Estimated by a model fitted to DFT

rock-salt MgO, S atom occupying an O site beside an As atom occupying a Mg site by ML-estimated HSE06 -> binding energy of the neutral pair 0.99 eV
zinc-blende InP, gallium atom occupying a phosphorus site next to an oxygen atom occupying a phosphorus site by estimated HSE06 -> binding energy (positive if they attract) (Ga_P(-1) + O_P(+1) → Ga_P–O_P(0)) 0.65 eV
monoclinic HfO2, Fe interstitial in the first coordination shell of Ca occupying one Hf site by ML-estimated HSE06 -> complex binding energy, Ca_Hf(-2) + Fe_i(+1) → Ca_Hf–Fe_i(-1) 0.91 eV
bixbyite In2O3, Mg_In-Cr_i complex by surrogate HSE06 -> reaction energy gain for Mg_In(-1) + Cr_i(+3) → Mg_In–Cr_i(+2) 1.88 eV